# Learned estimates of DFT results for known or invented materials

We ran ML-r²SCAN on B and Zr on each other's sites in hexagonal zirconium diboride in #191 (charge: 0) and found that its antisite pair formation energy (nearby sites) is 13.83 eV.

When Ni and Zr on each other's sites in cubic ZrNi3 in #221 (charge: 0) is calculated with ML-r²SCAN, the antisite pair formation energy (nearby sites) is 2.99 eV.